Approximate values from a learned model for possibly hypothetical materials

With ML-r2SCAN+rVV10, we obtain for LaTiSbS6 (Cmc2_1, no. 36) an electron effective mass m* of 1.0 mₑ.
Calculations on a (010)-oriented surface of CdMg2Se3 (Cmc2_1, no. 36) with ML-r2SCAN+rVV10 yield an E_surf of 0.5 J m-2.
With ML-r2SCAN, we obtain for La3Ni2Zn7 (R-3m, no. 166) an incompressibility of 78 GPa.
Calculations on the TiC(100)/1L-α-In2Se3 (tetrahedral In down) junction with ML-r2SCAN+rVV10 with HSE06 band edges (remark: this method failed a lab check) yield an n-type barrier height of 0.6 eV.
Calculations on Si0.57Mg0.29Sc0.14O0.889N0.5 glass with ML-r2SCAN (remark: a learned potential made the glass) yield a form. energy of -2.3 eV/atom.
Calculations on O vacancy migration in Cu2ZnO4 (Fd-3m, no. 227) (ion charge: -2, path: the easiest) with ML-r2SCAN on a learned potential's paths yield a migration energy of 1.3 eV.
Calculations on CaPt2SnP (Pmmn) with ML-r2SCAN yield a ΔHf of -0.9 eV/atom.
Calculations on amorphous B51Si18N22H9 at 2.179 g/cm³ with ML-r2SCAN+rVV10 (remark: a learned potential made the glass) yield an energy of formation from the elements of -0.2 eV/atom.
Calculations on a neutral Sr vacancy in LiSrB9O15 (R3c, no. 161) (Sr-rich) with ML-r2SCAN+U yield an E_form of 12.8 eV.
With ML-r2SCAN with hybrid band edges, we obtain for a film of a-Sm0.8Ti0.2O1.6 on 4H-SiC (remark: a learned potential made the glass; this method failed a lab check; 4f levels left out) an Ec(Sm0.8Ti0.2O1.6) - Ec(4H-SiC) of 0.0 eV.
With ML-r2SCAN+rVV10 with HSE06 band edges, we obtain for monolayer α-In2Se3 (tetrahedral In down) on VSe2 (remark: this method failed a lab check) an n-type barrier height of 1.1 eV.
With ML-r2SCAN with HSE06 band edges, we obtain for HfH2 on ZnS(110) (remark: this method failed a lab check) an n-type barrier height of 1.1 eV.
With ML-HSE06, we obtain for LaIn3Se6 (P2_1/m, no. 11) an estimated band gap of 1.1 eV.
Calculations on (Nb2O5)0.88(Ta2O5)0.12 glass with ML-r2SCAN+rVV10 (remark: a learned potential made the glass) yield an energy of formation from the elements of -2.9 eV/atom.
Calculations on a dilute Cu solute in Ga (P63/mmc) with ML-r2SCAN yield a ΔH_sol (elemental solute reference) of 0.3 eV.
Calculations on CoRe on amorphous ZrO2 with ML-r2SCAN (remark: a learned potential made the glass) yield a work of adhesion Wad for rigid separation of 2.6 J m-2.
With ML-r2SCAN with HSE06 band edges, we obtain for P on O's site in Ba2B4O13 (P21/c) (in the growth that favours it most) (remark: further charges may be stable) a defect formation energy at mid-gap of 5.3 eV.
Calculations on Zr on Ho's site in HoTaO4 (C2/c) with ML-r2SCAN with HSE06 band edges (remark: further charges may be stable; 4f levels left out) yield a charge-state transition level (+1/0) referenced to the VBM of 4.8 eV.
With ML-r2SCAN, we obtain for the (110) surface of Ti3ScLa4 (Cmmm) a work function of 2.8 eV.
With ML-r2SCAN+rVV10, we obtain for amorphous S77Sn23 oxide (remark: a learned potential made the glass) a modulus of elasticity of 48 GPa.
Calculations on (TeO2)0.613(Nb2O5)0.156(ZrO2)0.231 glass with ML-r2SCAN+rVV10 (remark: a learned potential made the glass) yield a modulus of elasticity of 61 GPa.
With ML-r2SCAN+rVV10, we obtain for a (111)-oriented surface of PbSn3 (P-4m2, no. 115) a work function of 4.2 eV.
With ML-r2SCAN, we obtain for a (111)-oriented surface of Cu17P8 (Fm-3m, no. 225) a work function of 5.0 eV.
Calculations on a (411)-oriented surface of Co3Ni4Sn (Im-3m, no. 229) with ML-r2SCAN yield an E_surf of 1.9 J m-2.
Calculations on a (312)-oriented surface of AgCuB2Se4 (I-4, no. 82) with ML-r2SCAN yield a valence band maximum below the vacuum level of 5.3 eV.
With ML-HSE06, we obtain for Sb on Sn's site in Ca2TiSnSi2O10 (P-1) (remark: further charges may be stable) a charge-state transition level (+1/0) referenced to the VBM of 3.9 eV.
With ML-r2SCAN+rVV10, we obtain for Si0.72B0.28O1.594N0.177 glass (remark: a learned potential made the glass) an energy of formation from the elements of -2.6 eV/atom.
Calculations on Pd(111) on LaPO4(010) (monazite structure) with ML-r2SCAN+rVV10 with HSE06 band edges yield an n-type barrier height of 4.3 eV.
Calculations on the VSb2/BAs(001) interface with ML-r2SCAN with HSE06 band edges (remark: this method failed a lab check) yield an n-type barrier height of 1.3 eV.
Calculations on Sr(001) on top of ZnF2(110) with ML-r2SCAN+rVV10 (remark: this method failed a lab check) yield a reversible work per unit area to separate the interface into two free surfaces of 1.8 J m-2.
With ML-r2SCAN, we obtain for the Cu–V exchange defect in SrCuV2O7 (Pnma, no. 62) (charge: 0) a defect formation energy E_form of a closely spaced antisite pair of 2.8 eV.
With ML-RPBE, we obtain for a (001)-oriented surface of MgRh2In3 (Cmcm, no. 63) an energy of hydrogen adsorption with the revised Perdew–Burke–Ernzerhof (RPBE) functional of -0.3 eV.